Estimates, from a fitted model

Columns: ML-estimated T_m [K]; ML-estimated volume modulus [GPa]; ML-estimated average volume per atom [Å³]; ML-estimated formation energy [eV/at.]
TaCo, 2000 240 14.1 -0.23
Bi2Tm3SSe, 1700 63 27 -1.47
Rh2CoSn, 1500 210 14.4 -0.32
Sr2VMo5Pd6, 1600 160 17.3 -0.20
CaLiGaN2, 1600 110 11.8 -0.87
Sr3NdBe9ClO13, 1900 110 11.7 -3.14
O7Zr2Dy2, 2500 170 13.1 -3.83
LuMg3, 1100 46 24 -0.08
LuPtGa4, 1200 110 17.6 -0.64
PrCdRu, 1200 80 22 -0.28
WCl4, 610 19 24 -0.94
hexagonal WCr2 [P63/mmc, hexagonal], 2400 250 13.2 0.05
Ge3Ru5, 1700 230 14.0 -0.20
Ce2Pd3Si5, 1600 120 17.7 -0.86
Ir7C3, 2000 330 12.1 0.04
AsPbSe3, 810 35 26 -0.28
Cs4Yb2S5, 1400 28 33 -1.80
Mn26In9Ru8, 1400 120 15.1 -0.09
CsMnGaTe3, 1000 17 36 -0.77
Br2K, 560 12 35 -1.34
BaNd2O4 [Pnma], 2300 100 17.0 -3.50
Cs2La7, 950 12 50 0.03
V23Y6, 1600 110 17.2 0.02
PdCl3, 480 20 23 -0.55
K3Sb2Br9, 790 14 36 -1.23
RuS1.91Se0.05, 1900 190 14.7 -0.70
NaHoSe2, 1700 42 25 -1.92
PPd, 1200 140 15.5 -0.49
tetragonal Ba2Ga2SiO7 [P-421m, tetragonal], 1800 100 15.2 -2.93
monoclinic SnCl4 [P21/c, monoclinic], 280 7.6 32 -1.08
IrCd, 1600 180 16.4 0.07
Zn2.6575Ag7.9725Co2.34 [I-43m], 980 110 15.5 0.07